Surrogate-model predictions

compound	space group	case	method	result
monoclinic hafnium dioxide	-	oxygen vacancy next to lithium in an interstitial position (V_O–Li_i)	estimated HSE06 hybrid DFT	complex binding energy (positive means attraction) for V_O^{+2} + Li_i^{+1} ⇌ (V_O-Li_i)^{+3} -0.17 eV
4H-carborundum	P6_3mc, hexagonal	bismuth atom occupying a carbon lattice site next to a carbon-on-silicon antisite (BiC–CSi)	estimated HSE06 hybrid DFT	complex binding energy (positive means attraction) for Fermi level at the valence band maximum 1.94 eV
zircon (ZrSiO4)	-	iron atom occupying a silicon lattice site next to lithium in an interstitial position (Fe_Si–Li_i)	ML-estimated HSE06 hybrid DFT	complex binding energy (positive means attraction) for neutral pair from neutral constituents 5.19 eV
wurtzite aluminium nitride	P6_3mc, hexagonal	tin atom occupying an aluminum lattice site next to a zirconium atom occupying an aluminum lattice site (SnAl–ZrAl)	ML-predicted HSE06 hybrid DFT	complex binding energy (positive means attraction) for Sn_Al^{-1} + Zr_Al^{+1} ⇌ (Sn_Al-Zr_Al)^{0} 1.19 eV
zinc-blende Si0.5Ge0.5	-	phosphorus atom occupying a germanium lattice site next to a zirconium atom occupying a silicon lattice site (PGe–ZrSi), ordered alloy	ML-HSE06 hybrid DFT	complex binding energy (positive means attraction) for Fermi level at the conduction band minimum 0.53 eV
zinc-blende boron monoarsenide	-	tin atom occupying a boron lattice site next to a boron vacancy (SnB–VB)	ML-HSE06 hybrid DFT	complex binding energy (positive means attraction) for neutral pair from neutral constituents 2.32 eV
alpha-aluminium oxide	R-3c, rhombohedral	silver atom occupying an aluminum lattice site next to a titanium atom occupying an aluminum lattice site (AgAl–TiAl)	estimated HSE06 hybrid DFT	complex binding energy (positive means attraction) for Fermi level at the valence band maximum -0.31 eV
wurtzite GaN	P63mc	Li on Ga's site next to interstitial N	surrogate HSE06 hybrid DFT	complex binding energy (positive means attraction) for Li_Ga^{-1} + N_i^{+1} ⇌ (Li_Ga-N_i)^{0} 2.67 eV